Q: What does ML-r²SCAN give for monoclinic Al2Ni2Au3 [C2/m]?
A: The interband ε2 (2 eV) is 16.3.

Task: estimate the ML-r²SCAN result for orthorhombic Ta4W3Ru [Pmmm].
Answer: interband ε2 (2 eV) 25.8

Q: What does ML-r²SCAN give for tetragonal Y4Zn3Bi9Rh8 [P-42m]?
A: The interband ε2 (2 eV) is 18.0.

Task: estimate the ML-r²SCAN result for cubic Co2ZnAl [Fm-3m].
Answer: interband ε2 (2 eV) 18.1